Machine-learning estimates, not calculations

Compound, Symmetry, System, Functional, Result
SiO2, P3221, "interstitial Cd diffusion, α-quartz, charge +2", ML-estimated r2SCAN, diffusion barrier 0.19 eV
ZrO2, P21/c, "vacancy-mediated As diffusion, monoclinic, on O's site, paired with a vacancy of O, charge -1", surrogate HSE06, energy barrier for diffusion (excluding formation) 2.98 eV
Y3Al5O12, Ia-3d, "Ru migration by the interstitial mechanism, garnet, charge +2", ML-r2SCAN, long-range migration barrier 1.43 eV
4H-SiC, -, In(Si) diffusing via V(Si) in charge state +1, ML-r2SCAN, energy barrier for diffusion (excluding formation) 6.29 eV